{"compound": "Pt3Sn(111)/rutile-type TiO2(101)", "method": "ML-r2SCAN+rVV10 with HSE06 band edges", "electron Schottky barrier [eV]": 0.62}
{"compound": "Os(0001)/LiF(001)", "method": "ML-r2SCAN+rVV10 with HSE06 band edges", "electron Schottky barrier [eV]": 6.63}
{"compound": "Cu(111) on NaTaO3(010) (orthorhombic perovskite structure)", "method": "ML-r2SCAN+rVV10 with HSE06 band edges", "electron Schottky barrier [eV]": 0.60}
{"compound": "Pt(001) on Y2SiO5(−111) (X2 oxyorthosilicate structure)", "method": "ML-r2SCAN+rVV10 with HSE06 band edges", "electron Schottky barrier [eV]": 3.81}
{"compound": "W(110)/La2O3(0001)", "method": "ML-r2SCAN+rVV10 with HSE06 band edges", "electron Schottky barrier [eV]": 1.45}
{"compound": "NiAl(110)/KMgF3(110)", "method": "ML-r2SCAN+rVV10 with HSE06 band edges", "electron Schottky barrier [eV]": 3.09}
{"compound": "Ga(010)/SrMoO4(112)", "method": "ML-r2SCAN+rVV10 with HSE06 band edges", "electron Schottky barrier [eV]": 0.92}
{"compound": "NiAl(110)/SrO-terminated SrTiO3(001)", "method": "ML-r2SCAN+rVV10 with HSE06 band edges", "electron Schottky barrier [eV]": 0.30}
{"compound": "Cu(001) on BeO(10−10) (wurtzite structure)", "method": "ML-r2SCAN+rVV10 with HSE06 band edges", "electron Schottky barrier [eV]": 5.17}
{"compound": "K(110)/NaTaO3(120)", "method": "ML-r2SCAN+rVV10 with HSE06 band edges", "electron Schottky barrier [eV]": -0.43}
{"compound": "In(101)/Y2Si2O7(110)", "method": "ML-r2SCAN+rVV10 with HSE06 band edges", "electron Schottky barrier [eV]": 2.24}
{"compound": "Ba(110) on Ga2O3(11−20) (corundum structure)", "method": "ML-r2SCAN+rVV10 with HSE06 band edges", "electron Schottky barrier [eV]": 0.04}